Machine-learning estimates for possibly hypothetical materials (not first-principles results):

Within ML-r2SCANh, NbBeNaO4 (P4322) is found to have an electronic permittivity of 3.36.
Ni2Al2O5 (Pnma) was studied in ML-DFT-r2SCAN, where its electronic permittivity by r2SCAN equals 3.97.
Within ML-r2SCAN and r2SCAN+rVV10, CdLi4Ge2Te3S4 (C2) is found to have an electronic permittivity of 5.69.
InSi4P (C2) was studied in ML-DFT-HSE06, where its electronic permittivity equals 11.7.